At the ML-r²SCAN level, crystalline Pt3Ni on amorphous Al2O3 (remark: a learned potential made the glass; this method failed a lab check) shows an effective work function of 5.44 eV.

According to ML-r²SCAN, a largely disordered Rh3Mo/a-SiO2 gate stack (remark: a learned potential made the glass; this method failed a lab check) has an effective work function of 4.54 eV.

According to ML-r²SCAN, crystalline V3TaN4 on amorphous HfSiO4 (remark: a learned potential made the glass; this method failed a lab check) has an effective work function of 4.07 eV.

At the ML-r²SCAN level, largely disordered CdPt on amorphous Al2O3 with 2 O/nm² between them (remark: a learned potential made the glass; this method failed a lab check) shows an effective work function of 5.24 eV.